Values estimated by a neural network for materials that may not exist (not first-principles results):

| Compound | Space group | Case | Functional | Remark | Result |
|---|---|---|---|---|---|
| junction between In₀.₁₈₇₅Al₀.₈₁₂₅As₀.₁₈₇₅Sb₀.₈₁₂₅ and gallium antimonide on a (001) GaSb substrate | - | - | ML-HSE06 + SOC | this method failed a lab check | valence band discontinuity ΔEv (positive if higher in the first layer) -0.44 eV |
| O₄TcTi | I4₁md | - | ML-HSE | - | formation energy -2.34 eV/atom |
| Mg₂SeTe | Cm | Cr substituting for Mg (Cr_Mg), under the most favorable growth conditions for the defect | ML-r²SCAN+rVV10 with HSE06 band edges | further charges may be stable | defect formation enthalpy with the Fermi energy at midgap 0.98 eV |
| MgHgS2 | P2/m | temperature: 300 | ML-r²SCAN | - | lattice contribution to the thermal conductivity at 300 K (directional average, single isotope per element, r2SCAN + BTE) 2.14 W/m-K |
| monolayer α-In2Se3 (octahedral In down) on NbS2 | - | - | ML-r²SCAN+rVV10 with HSE06 band edges | this method failed a lab check | n-SBH 0.71 eV |
| Si–Ta–O–N glass (25.1 at.% Si, 8.4 at.% Ta, 57.2 at.% O and 9.3 at.% N) | - | - | ML-r²SCAN | a learned potential made the glass | formation energy -2.59 eV/atom |
| C₆Hf₉NaSe₆ | P3̄1m | (0001) surface | ML-r²SCAN | - | E_surf 0.29 J/m2 |
| zirconia covered by AgPt | - | - | ML-r²SCAN | a learned potential made the glass; this method failed a lab check | effective workfunction Φ_eff 4.44 eV |